Estimates, from a fitted model

Table. ML-estimated fundamental band gap [eV].
Ba5(Bi7O13)2 2.77
CsSmZn0.95Cd0.05Te3 1.73
Ge0.6Ti0.4O2 3.43
InBiSe3O9 3.86
AlTl2InS4 2.50
H2Nb15O32 0.68
NaFe1.45Sn0.55O4 1.82
Sc4LiTe6 (space group C2/m) 0.68
Cd4Ge0.2Hf0.8S6Co0.005 2.32
TbOSbSe2 0.86
Sm2S4O11 4.95
Sr2Ni0.29Zn0.71TeO6 3.98
Cs2P2PdO0.18Se5.82 1.61
Pb1.96Ba0.04Ti4O9F2 3.04
Cs0.3Rb0.7SnI3 1.49
CuZn2Al0.92Ga0.08Se4 2.30
Pb0.26Sn0.74Se 0.39
Si0.23Ge0.77 0.95
Bi3Eu3YS9 1.04
GaP0.5Sb0.5 1.46
Cd0.05Zn0.95AgPS4 2.76
GaN0.93As0.07 (space group P63mc) 2.66
Al2TeO6 (space group P42/mnm) 4.99
In0.92Ga0.08As (space group F-43m) 0.48
MnTe0.1O0.9Bi0.06 2.50
Cu4Tm2Rb3I13 2.66
CuS2V 0.73
BaGa2SnSe5.7S0.3 2.13
CsSbS1.75Te0.25 1.86
PdNbO3 1.52
DyNb(GeO3)2 3.02
KTi2Al4Bi3O15 3.35